Surrogate-model predictions

When P-4m2 AlInP2(100) [zincblende (110)]/Fdd2 Ba3P4(010) is calculated with ML-r2SCAN+rVV10, the work of separation is 0.97 J/m².
When Fm-3m LaMg3(100) on R-3m Cs2O(10-14) is calculated with ML-r2SCAN+rVV10 (remark: this method failed a lab check: work of separation), the work of separation is 0.94 J/m².
When Pmmn Ag3Sn(001)/P42/ncm AuI(001) is calculated with ML-r2SCAN+rVV10 (remark: this method failed a lab check: work of separation), the work of separation is 0.33 J/m².
We ran ML-r2SCAN+rVV10 on the interface between Ca(001) and Si-terminated caesium chloride-structured RuSi(111) (remark: this method has passed no lab check, and failed one on pairs that react) and found that its work of separation is 2.86 J/m².
When P63/mmc Tc(10-11)/P6422 TaSi2(0001) is calculated with ML-r2SCAN+rVV10, the work of separation is 5.35 J/m².
When Im-3m Mo(100)/Cmc21 Cs2Se3(010) is calculated with ML-r2SCAN+rVV10 (remark: this method failed a lab check: work of separation), the work of separation is 2.09 J/m².
We ran ML-r2SCAN+rVV10 on Im-3m Ta(110)/Cmcm BaPd(111) and found that its work of separation is 2.4 J/m².
We ran ML-r2SCAN+rVV10 on Pnma SrSnO3(001)/Fd-3m CoCr2O4(110) and found that its work of separation is 2.95 J/m².